Machine-learning estimates, not calculations

Task: estimate the estimated r2SCAN+rVV10 result for orthorhombic CaAg(001) with a 1T-PtTe2(0001) overlayer.
Answer: work of separation 1.22 J m-2

Q: What does estimated r2SCAN+rVV10 give for columbite-type MgNb2O6(100) with a tetragonal Nb5Si3(101) overlayer (remark: this method failed a lab check: work of separation)?
A: The work of separation is 2.01 J m-2.

Task: estimate the estimated r2SCAN+rVV10 result for tetragonal Mo5Ge3(100) with a cubic NbC(100) overlayer.
Answer: work of separation 1.78 J m-2

Task: estimate the estimated r2SCAN+rVV10 result for CrSi2-type TaGe2(10-10) with a cubic Mo3Ga(110) overlayer.
Answer: work of separation 4.87 J m-2